Properties predicted by machine learning for materials that may not exist.

crystal & space group & case & functional & remark & result \\
\hline
Hg0.5Zn0.5Se/InP on GaAs(001) & - & - & ML-HSE06+SOC & - & predicted first layer's gap 0.8 eV \\
intermetallic NaRh$_4$Al$_2$ & No. 136 & - & ML-r²SCAN & - & reflectance (450 nm) 60 % \\
Mg2Au8Sb & P4/mmm & - & ML-r²SCAN & - & resistivity times mean free path along best axis 12 ×10⁻¹⁶ Ω m² \\
ZnSc$_4$Se$_2$In & No. 10 & - & ML-r²SCAN & - & cohesive energy 4.2 eV/atom \\
SrRhF$_6$ (strontium rhodium fluoride) & No. 2 & at a temperature of 300 K & ML-r²SCAN & - & median speed (heat carriers) 2.2 km/s \\
ordered ZnTe$_{0.5}$Se$_{0.5}$ & No. 8 & point defect F$_{Te}$, in the growth limit that most favours this defect & ML-r2SCAN+rVV10 with HSE06 band edges & further charges may be stable & formation energy with Fermi level at valence band top (charge 0) 2.3 eV \\
YCoSnGe$_2$Au$_3$ & No. 36 & - & ML-r²SCAN & - & states at Fermi level 0.35 per eV per atom \\
Cd2ScO5 & Cmcm & neutral O vacancy & ML-r²SCAN & - & change of the net moment by a vacancy -0.12 μB \\